At the ML-DFT (r2SCAN) level, Mg30TiZn2Ni2Ge (P-3m1) shows a reflectance at 633 nm of 79.7 %. At the ML-DFT (r2SCAN) level, Ni2Zn3 (P42/mnm, #136) shows a theoretical density of 8.32 g/cm3. According to ML-DFT (r2SCAN), Sc7TaVS2 (I4mm, #107) has an absolute value of the spin polarization at E_F of 0.4 %. At the ML-r2SCAN+U level, CdSrO2 (R-3m, #166) shows an in-plane (ab) hole effective mass of 2.07 mₑ.